Approximate values from a learned model for materials that may not exist

[ML-r2SCAN+rVV10 with HSE06 band edges] cubic SrF2(111) on trigonal ZrS2(0001): VBO (SrF2 − ZrS2) = -2.50 eV
[ML-r2SCAN+rVV10 with HSE06 band edges] orthorhombic CaTiO3(001) on cubic GeTe(100): VBO (CaTiO3 − GeTe) = -3.92 eV
[ML-r2SCAN+rVV10 with HSE06 band edges] orthorhombic Ta3N5(110) on TiO2(101) (I4_1/amd): VBO (Ta3N5 − TiO2) = 2.03 eV
[ML-r2SCAN+rVV10 with HSE06 band edges] orthorhombic BaCu2Se2(100) on cubic SiGe(110): VBO (BaCu2Se2 − SiGe) = -0.62 eV